Surrogate-model predictions

## cubic TaC(100) on γ-Ni(100)
ML-estimated r2SCAN+rVV10 results
work of separation: 3.13 J/m^2

## hexagonal Tb(0001) on cubic Sc₃InN(110)
ML-estimated r2SCAN+rVV10 results
work of separation: 2.3 J/m^2